Estimates, from a fitted model

Columns: ML-estimated elastic constant C11 [GPa]; ML-estimated Debye θ [K]; ML-estimated formation enthalpy [eV/at.]
Ta₀.₀₅V₀.₉₅C₀.₈₈ = 539, 845, -0.58
Ce₀.₂₈Dy₀.₇₂ = 56, 152, -0.04
Sr3NF3 = 125, 369, -3.00
AsZrV = 244, 430, -0.95
CaPb(CO₃)₂ = 125, 343, -1.95
Rb2PtI3Cl3 = 21.2, 131, -1.14
Al₀.₁Au₀.₉ = 182, 149, -0.10
hexagonal Si₀.₈₄Ge₁.₁₆ [No. 194] = 161, 438, -0.04